compound, space group, theory, absorption of a small sphere in water (700 to 1350 nm) [μm²/μm³]
Pd3NiAu12, P-3m1, ML-r2SCAN, 4.48
ErAl2Ge2, P-3m1, ML-r2SCAN, 6.96
HfNiIrIn, F-43m, ML-r2SCAN, 6.91
Bi5Rh2O12, C2/m, ML-r2SCAN, 8.8
Sc2MgCu4Al, R-3m, ML-r2SCAN, 5.39
BaScPt2Zn, I-4m2, ML-r2SCAN, 7.38
Hf7Zn2Cd6InRu4Au4, R-3m, ML-r2SCAN, 5.14
LaRh4Ti3, P4/mmm, ML-r2SCAN, 4.38
Mg14Ga15Fe7Sn3, Imm2, ML-r2SCAN, 3.58
Y3Mn2Sn, P4/mmm, ML-r2SCAN, 6.20
La4Rh2Pd, I-42d, ML-r2SCAN, 4.73
Ba6Sr3In, P21/m, ML-r2SCAN, 8.46